# Predictions of a model fitted to DFT for known or invented materials (not simulated directly)

When ZnAlPt<sub>2</sub> in P4/mmm, tetragonal is calculated with ML-GGA-PBEsol, the electrical resistivity at 300 K is 6.2 μΩ·cm.

When Si<sub>0.787</sub>N<sub>0.213</sub>:H glass (6 at.% H, density 2.348 g/cm³) is calculated with ML-r²SCAN+rVV10 (remark: a learned potential made the glass), the E-modulus is 123 GPa.

We ran ML-r²SCAN+rVV10 on the (01-18) face of V<sub>8</sub>Sb<sub>2</sub>AsPdSe<sub>17</sub> in R3m, rhombohedral and found that its surface formation energy is 0.53 J m-2.

We ran ML-r²SCAN on Mg2TeO5 in Cmcm and found that its high-frequency dielectric constant is 3.18.

When TiV7CrSi7F55 in Pma2 is calculated with ML-r²SCAN+U+rVV10, the E<sub>form</sub> is -3.27 eV per atom.

We ran ML-r²SCAN on YSi<sub>2</sub>ZnAl in I-4m2, tetragonal and found that its E<sub>form</sub> is -0.39 eV per atom.

When Sc5Al2Se2 in Cmce is calculated with ML-r²SCAN+rVV10, the plasma frequency ω<sub>p</sub> is 1.74 eV.

We ran ML-r²SCAN, without spin-orbit coupling, averaged at 300 K, over all directions on InAgGe<sub>2</sub>Se<sub>4</sub> in Fmm2, orthorhombic and found that its direction-averaged hole mass is 0.52 m₀.

We ran ML-RPBE on the (001) surface of IrGa2Sn in Cmcm and found that its CO adsorption energy using the revised PBE functional of Hammer, Hansen and Nørskov is -0.93 eV.

We ran ML-r²SCAN with HSE06 band edges on MgY on a 4H-SiC(000-1) substrate (remark: this method failed a lab check) and found that its Schottky barrier to the conduction band is 1.81 eV.

When Si<sub>0.66</sub>Y<sub>0.21</sub>Al<sub>0.13</sub>O<sub>x</sub> glass is calculated with ML-r²SCAN+rVV10 (remark: a learned potential made the glass), the energy of formation is -3.18 eV per atom.

We ran ML-r²SCAN+D3 on Ge–Si–As–Te–Se glass (12 at.% Ge, 12 at.% Si, 8 at.% As, 56 at.% Te and 12 at.% Se) (remark: a learned potential made the glass) and found that its predicted bandgap without tail states is 1.14 eV.

We ran ML-r²SCAN on LaTi deposited on HfO<sub>2</sub> (remark: a learned potential made the glass) and found that its unrelaxed work of separation is 3.21 J m-2.

When amorphous In10Ge6Ga48S36 is calculated with ML-r²SCAN+rVV10 (remark: a learned potential made the glass), the E-modulus is 66 GPa.

We ran ML-r²SCAN+rVV10 on Si<sub>0.43</sub>Te<sub>0.29</sub>Lu<sub>0.28</sub>O<sub>x</sub> glass (remark: a learned potential made the glass) and found that its energy of formation is -2.63 eV per atom.

We ran ML-r²SCAN+rVV10 with HSE06 band edges on Zr<sub>In</sub> in SrIn<sub>2</sub>S<sub>4</sub> in Fddd, orthorhombic (remark: further charges may be stable) and found that its (0/+) CTL above the VBM is 2.66 eV.